Machine-learning estimates, not calculations

Formula	Functional	Remark	Work of separation [J/m^2]
P$\bar{3}$m1 Co$_2$AlSi$_2$(0001)/I4/mcm CsN$_3$(100)	ML-r2SCAN+rVV10	this method failed a lab check: work of separation	0.5
Pm$\bar{3}$m Ni$_3$Si(111)/R$\bar{3}$m RbSmS$_2$(0001)	ML-r2SCAN+rVV10	this method failed a lab check: work of separation	0.4
Fd$\bar{3}$m LaNi$_2$(100)/P4/nmm Ta$_2$Se(001)	ML-r2SCAN+rVV10	-	1.3
P2$_1$/c Ca$_3$WO$_6$(10$\bar{1}$)/Pnma LaScO$_3$(001)	ML-r2SCAN+rVV10	-	2.8
Pnma PrScO$_3$(100)/P2/c GdTaO$_4$(001)	ML-r2SCAN+rVV10	-	1.9
P4$_2$/mnm MoO$_2$(101)/Cmcm YSi(001)	ML-r2SCAN+rVV10	-	2.2
P2$_1$2$_1$2$_1$ BaGeO$_3$(001)/R$\bar{3}$m Cs$_2$O(0001)	ML-r2SCAN+rVV10	-	0.3
Fm$\bar{3}$m La(100)/P4/mmm PdHg(110)	ML-r2SCAN+rVV10	-	2.4
Im$\bar{3}$m Ta(100)/Fm$\bar{3}$m LaBi(100)	ML-r2SCAN+rVV10	-	2.3
P$\bar{6}$m2 MoC(11$\bar{2}$0)/P$\bar{3}$m1 Ag$_2$BaS$_2$(0001)	ML-r2SCAN+rVV10	this method failed a lab check: work of separation	1.6
P4/nmm NdOCl(001)/P6$_3$/mmc WS$_2$(0001)	ML-r2SCAN+rVV10	-	0.2
Re(0001) on Y2SiO5(001) (X2 oxyorthosilicate structure)	ML-r2SCAN+rVV10	this method failed a lab check: a work of adhesion's change between two substrates	1.1
Pnma Ir2Si(100) on Pmn21 Cu2HgSiS4(010)	ML-r2SCAN+rVV10	this method failed a lab check: work of separation	1.8
P-6m2 WC(10-10) on Fd-3m LaRh2(111)	ML-r2SCAN+rVV10	-	3.7
I4/mmm NbGa3(101) on Fm-3m Pd(111)	ML-r2SCAN+rVV10	-	4
Cmc2$_1$ MoP$_2$(021)/Pnma Ni$_2$Si(001)	ML-r2SCAN+rVV10	-	3
Im$\bar{3}$m Cr(110)/Pm$\bar{3}$m VTc(111)	ML-r2SCAN+rVV10	-	4.3
P6$_3$/mmc Ti(10$\bar{1}$1)/I4/mmm TiGa$_3$(001)	ML-r2SCAN+rVV10	-	4.1
P-3m1 Ta2C(01-11) on Fm-3m Ir2P(100)	ML-r2SCAN+rVV10	-	5.9
Pm$\bar{3}$m LuPd(111)/Pm$\bar{3}$m CuAu$_3$(111)	ML-r2SCAN+rVV10	-	3.2
Pm$\bar{3}$m LaMg(110)/Fm$\bar{3}$m SrF$_2$(110)	ML-r2SCAN+rVV10	this method failed a lab check: work of separation	0.9
Im$\bar{3}$m Fe(100)/P$\bar{3}$m1 Sm$_2$O$_2$Se(01$\bar{1}$1)	ML-r2SCAN+rVV10	this method failed a lab check: work of separation	1.7
Cmc21 Rb2Se3(110) on Fm-3m BaF2(111)	ML-r2SCAN+rVV10	-	0.3
Fddd TiSi$_2$(111)/P4/mmm FePt(101)	ML-r2SCAN+rVV10	-	3.2